Surrogate-model predictions

β-Ga2O3 (C2/m, No. 12), S-for-O substitution complexed with a Re-for-Ga substitution (S(O)–Re(Ga)) | ML-predicted HSE06 hybrid DFT (remark: shallow levels aren't counted) | (+1/0) defect level above the top of the valence band: 3.46 eV
o-HfO2 (Pca2_1, No. 29), Fe in an interstitial position complexed with a Lu-for-Hf substitution (Fe(i)–Lu(Hf)) | ML-predicted HSE06 hybrid DFT (remark: shallow levels aren't counted) | (+2/+1) defect level above the top of the valence band: 2.07 eV